At the ML-r²SCAN level, As2 Ca5 Sb1 [I4/mcm, No. 140] shows a bulk modulus of 43 GPa.